Estimated by a model fitted to DFT

[surrogate r²SCAN+rVV10] hexagonal Ti2AlN (0001) deposited on rhombohedral BiAlO3 (11-20) (remark: this method failed a lab check: work of separation): interface separation energy = 4.62 J m⁻²
[surrogate r²SCAN+rVV10] P42/mnm MoO2(101) on Aem2 Ta3S2(010): interface separation energy = 0.71 J m⁻²
[surrogate r²SCAN+rVV10] tetragonal LaSF (101) deposited on cubic ZnSe (100): interface separation energy = 0.81 J m⁻²
[surrogate r²SCAN+rVV10] cubic SmRh (100) deposited on hexagonal MoN (10-10): interface separation energy = 3.77 J m⁻²
[surrogate r²SCAN+rVV10] hexagonal Be (0001) deposited on cubic MgO (100) (remark: this method failed a lab check: work of separation): interface separation energy = 0.62 J m⁻²
[surrogate r²SCAN+rVV10] rhombohedral YI3 (0001) deposited on cubic ZnS (100): interface separation energy = 0.25 J m⁻²
[surrogate r²SCAN+rVV10] Pm-3n V3Ge(100) on Fm-3m MgO(100) (remark: this method failed a lab check: work of separation): interface separation energy = 1.19 J m⁻²
[surrogate r²SCAN+rVV10] orthorhombic Cu3Al (001) deposited on orthorhombic Cu3PSe4 (110) (remark: this method failed a lab check: work of separation): interface separation energy = 1.05 J m⁻²
[surrogate r²SCAN+rVV10] cubic Cu (100) deposited on GaSe (0001) [P-6m2] (remark: this method failed a lab check: work of separation): interface separation energy = 0.73 J m⁻²
[surrogate r²SCAN+rVV10] cubic ThTe (111) deposited on cubic Li (111): interface separation energy = 1.11 J m⁻²
[surrogate r²SCAN+rVV10] hexagonal Be (0001) deposited on cubic V3Sb (100): interface separation energy = 2.97 J m⁻²
[surrogate r²SCAN+rVV10] trigonal La2O2S (01-11) deposited on orthorhombic Cu2MgSiS4 (010): interface separation energy = 0.45 J m⁻²